Surrogate-model predictions

According to estimated DFT-HSE06, the fluorine-nitrogen pair (F_{i}–N_{i}) in monoclinic HfO2 in P21/c (remark: shallow levels aren't counted) has a (3+/2+) thermodynamic transition level above the valence band edge of 0.38 eV.